Surrogate-model predictions for possibly hypothetical materials

crystal  symmetry  system  method  workfunction [eV]
silver telluride Ag₃Te₂  P4mm, no. 99  (111)-oriented surface  ML-DFT-r2SCAN  5.07